Estimated by a model fitted to DFT

formula; theory; remark; work of separation [J/m²]
Fddd TiSi2(001)/I4/mcm W5Si3(110) interface; surrogate r2SCAN+rVV10; -; 4.26
I4/mmm Gd2BiO2(001)/Pm-3m CsPbBr3(100) interface; surrogate r2SCAN+rVV10; this method failed a lab check: work of separation; 1.57
Imm2 Cu2GeTe3(010)/P42/mnm CrO2(100) interface; surrogate r2SCAN+rVV10; -; 0.9
R-3m CdCl2(0001) on P-3m1 Sm2O2S(0001); surrogate r2SCAN+rVV10; -; 0.5
P6422 TaSi2(0001)/Pm-3m LaZn(110) interface; surrogate r2SCAN+rVV10; -; 2.82
Cmcm ZrSi2(010) on C2/m As2Te3(100); surrogate r2SCAN+rVV10; this method failed a lab check: work of separation; 2.19
R-3m PdCoO2(01-12)/P63/mmc AgAlO2(10-10) interface; surrogate r2SCAN+rVV10; this method failed a lab check: work of separation; 1.49
P4/mmm K2PdCl4(001)/R-3m BaNiF6(10-10) interface; surrogate r2SCAN+rVV10; -; 0.6
Pnma Co2Si(001)/R-3m Bi(01-12) interface; surrogate r2SCAN+rVV10; -; 1.91
P4/mmm CoPt(101)/Fd-3m YIr2(111) interface; surrogate r2SCAN+rVV10; -; 3.7
P-6m2 MoC(10-10) on I4/mmm Rb2CaH4(001); surrogate r2SCAN+rVV10; this method failed a lab check: work of separation; 0.44
Pnma PtSi(100)/C2/m CuAl(001) interface; surrogate r2SCAN+rVV10; -; 2.95